Al2YLaO6 (Pmc21, no. 26) by ML-HSE06 => estimated E_gap 6.45 eV
CoLuO3 (P21/c) by ML-HSE06 => estimated E_gap 3.18 eV
Zn2Ti3Nb2O12 (P-1) by ML-HSE06 => estimated E_gap 1.40 eV
Sn6H3O4N2Cl (P21/c, no. 14) by ML-HSE06 => estimated E_gap 2.47 eV
TcRbO4 (I41/a, no. 88) by ML-HSE06 => estimated E_gap 4.90 eV
Sb2Po2S (R-3m, no. 166) by ML-HSE06 => estimated E_gap 0.04 eV
double perovskite ZrMgLa2O6 by ML-HSE06 => estimated E_gap 6.01 eV
LuTe2SeO3 (R3m, no. 160) by ML-HSE06 => estimated E_gap 0.00 eV
SnHfCa2O6 (P21/c, no. 14) by ML-HSE06 => estimated E_gap 5.96 eV
AgC6F5 (P-1, no. 2) by ML-HSE06 => estimated E_gap 3.85 eV
InAc3S6 (P-1, no. 2) by ML-HSE06 => estimated E_gap 2.92 eV
CoSiTe4 (P2/c, no. 13) by ML-HSE06 => estimated E_gap 0.00 eV
CaMg7Cu4As8 (P3m1) by ML-G0W0@HSE06 with spin-orbit coupling => estimated E_gap 0.17 eV
Sr11Ni9B2O24H2 (C2/m, no. 12) by ML-HSE06 => estimated E_gap 3.37 eV
C10H19N2S4P (P21, no. 4) by ML-HSE06 => estimated E_gap 4.18 eV
InKO2 (I4/mcm, no. 140) by ML-DD-RSH-CAM with spin-orbit coupling => estimated E_gap 4.87 eV